Estimates for ideal, clean interfaces

crystal, functional, remark, result
Ba₃P₄ (010)/CaSnF₆ (011̄2) junction, surrogate r²SCAN+rVV10, -, work of separation (WoS) 0.85 J/m2
hexagonal Co (101̄1)/La₂O₂Te (103) junction, surrogate r²SCAN+rVV10, this method failed a lab check: work of separation, work of separation (WoS) 1.54 J/m2
Sr (111) on a Si-terminated CoSi (111) (FeSi type) substrate, surrogate r²SCAN+rVV10, "this method has passed no lab check, and failed one on pairs that react", interfacial cleavage energy 2.49 J/m2
Pb₂ZrTiO₆ (100) [perovskite (110)]/CdSnP₂ (110) junction, surrogate r²SCAN+rVV10, -, work of separation (WoS) 1.05 J/m2
CuAl₂ (101)/NbIr (110) junction, surrogate r²SCAN+rVV10, -, work of separation (WoS) 4.03 J/m2
BaCu₂Se₂ (001)/BiGaO₃ (010) junction, surrogate r²SCAN+rVV10, -, work of separation (WoS) 0.65 J/m2
Zr (0001)/ScVO₄ (110) junction, surrogate r²SCAN+rVV10, this method failed a lab check: work of separation, work of separation (WoS) 3.03 J/m2
SmRh (110)/MgBr₂ (0001) junction, surrogate r²SCAN+rVV10, this method failed a lab check: work of separation, work of separation (WoS) 0.41 J/m2
Fm-3m ScSb(100) on I4/mmm TaNi2(001), surrogate r²SCAN+rVV10, -, work of separation (WoS) 2.58 J/m2
Mo₂C (101)/AuZn (110) junction, surrogate r²SCAN+rVV10, -, work of separation (WoS) 3.01 J/m2
Ta₃AlC₂ (0001)/PbF₂ (111) junction, surrogate r²SCAN+rVV10, this method failed a lab check: work of separation, work of separation (WoS) 1.63 J/m2
Fm-3m InTe(111) on I41md TaP(103), surrogate r²SCAN+rVV10, -, work of separation (WoS) 1.2 J/m2